Crystal  Functional  Remark  E [GPa]
non-crystalline Si27As73  ML-r2SCAN+rVV10  a learned potential made the glass  42.3